Machine-learning estimates, not calculations

Task: estimate the ML-r2SCAN result for the F interstitial, q = +1 in orthorhombic Si2N2O.
Answer: migration barrier 1.42 eV